A fitted model's guesses for known or invented materials (not simulated directly)

At the ML-DFT (r2SCAN) level, PdGa5 on Ge(111) shows an interface energy of 0.4 J/m².
At the ML-DFT (r2SCAN) level, the K2Mg2Si2O7(11-22) surface in P-31m (from the bulk band edges) shows a valence band maximum below the vacuum level of 5.1 eV.
At the ML-DFT (r2SCAN) level, amorphous SiO2/HfO2 with a mixed-oxide dipole layer (75% Ac, 25% Zr) (remark: a learned potential made the glass; this method failed a lab check; the HfO2 is largely crystalline) shows a threshold voltage shift ΔV_th of -0.51 V.
According to ML-r²SCAN+rVV10, the TaS2/ML SnO contact has an unrelaxed W_sep of 0.3 J/m².
According to ML-r²SCAN+rVV10 with HSE06 band edges, a film of TiO2 (100) (P42/mnm) on CuCrO2 (1-102) has a ΔE_v (TiO2 relative to CuCrO2) of -1.7 eV.
According to ML-HSE06 with spin–orbit coupling, GaAs0.25Sb0.75/AlAs0.3125P0.375Sb0.3125 on InP(110) (remark: this method failed a lab check) has a ΔE_v (GaAs0.25Sb0.75 relative to AlAs0.3125P0.375Sb0.3125) of 0.8 eV.
At the ML-DFT (r2SCAN) level, Ca3Ti2Si3Bi4O19 in P-1 (at 300 K) shows an isotopically pure lattice thermal conductivity of 1.5 W/m-K.
At the ML-hybrid DFT (HSE06) level, the C8H3NOS2(011) surface in P21/c (from the bulk band edges) shows a valence band maximum below the vacuum level of 5.9 eV.
At the ML-r²SCAN+rVV10 level, C2H6AlF4N5 in Fdd2 shows a bulk modulus K of 34 GPa.
According to ML-r²SCAN+rVV10, Cu2GaBTe4 in P-31m has a predicted electronic band gap of 0.0 eV.
At the ML-r²SCAN+rVV10 level, a-Ta0.89Ti0.11O2.445 (remark: a learned potential made the glass) shows an elastic modulus (E) of 94 GPa.
According to ML-DFT (r2SCAN), Ta4V2Si5 in Ibam has a plasma frequency of 2.6 eV.
At the ML-DFT (r2SCAN) level, the K2CuSbSe4(100) surface in I-4 shows a valence band maximum below the vacuum level of 5.2 eV.
At the ML-r²SCAN with HSE06's shift level, a-Al2O3-B2O3-MgO-TiO2 (22.4 mol% MgO, 14.7 mol% B2O3 and 5.2 mol% TiO2, balance Al2O3) (remark: a learned potential made the glass; this method failed a lab check) shows a predicted band gap energy by the Tauc method of 4.5 eV.
At the ML-r²SCAN+rVV10 with HSE06 band edges level, N on S's site in HgS in P3221 (remark: further charges may be stable) shows a (+1/0) donor level above the valence band of 0.7 eV.
According to ML-r²SCAN and r²SCAN+rVV10, Rb4Bi2CdCl12 in R-3m has a static k value of 9.
At the ML-r²SCAN+rVV10 level, the Rb7Ba2H11(001) surface in I4/mmm shows a valence band maximum below the vacuum level of 3.8 eV.
According to ML-r²SCAN+rVV10, NH4HS2O7 in Pnma has a predicted electronic band gap of 6.6 eV.
According to ML-r²SCAN+rVV10, KBr (100)/Pd3S (001) (remark: this method failed a lab check) has a work of separation (WoS) of 0.8 J/m².
At the ML-DFT (r2SCAN) level, a-B23Fe12Nb22P43 (remark: a learned potential made the glass) shows a formation energy E_f of -0.3 eV per atom.
According to ML-r²SCAN+rVV10 with HSE06 band edges, P41212 SiO2(101) on Fd-3m ZnGa2O4(110) has a ΔE_v (SiO2 relative to ZnGa2O4) of -0.8 eV.
At the ML-r²SCAN+rVV10 level, a-B2O3-TeO2-P2O5 (42.5 mol% TeO2 and 7.1 mol% P2O5, balance B2O3) (remark: a learned potential made the glass) shows a formation energy E_f of -2.0 eV per atom.
According to ML-DFT (r2SCAN), Cr at infinite dilution in Be in Fm-3m has a heat of solution ΔH_sol from the pure element of 0.6 eV.
At the ML-DFT (r2SCAN) level, Zn2In2NbN5 in C2 (at 300 K) shows an isotopically pure lattice thermal conductivity of 27 W/m-K.